Estimated by a model fitted to DFT

| Crystal | Theory | Remark | Work of separation [J/m²] |
|---|---|---|---|
| barium calcium tungstate (110)/calcium hydride iodide (001) | surrogate r2SCAN+rVV10 | - | 0.3 |
| antimony selenide (101)/KHoS₂(10-14) | surrogate r2SCAN+rVV10 | - | 0.4 |
| tantalum dioxide (101)/ceria(111) | surrogate r2SCAN+rVV10 | this method failed a lab check: work of separation | 2.3 |
| Nb₅Se₄(110)/tantalum dioxide (100) | surrogate r2SCAN+rVV10 | - | 0.7 |
| palladium(111)/iron borate (0001) | surrogate r2SCAN+rVV10 | this method failed a lab check: work of separation | 1.2 |
| hexagonal cadmium selenide (10-10)/sodium iodide (100) | surrogate r2SCAN+rVV10 | - | 0.3 |
| silver(100)/zirconium dihydride (101) | surrogate r2SCAN+rVV10 | - | 1.9 |
| strontium(001)/rock salt-structured tantalum carbide (001) interface | surrogate r2SCAN+rVV10 | this method has passed no lab check, and failed one on pairs that react | 1.4 |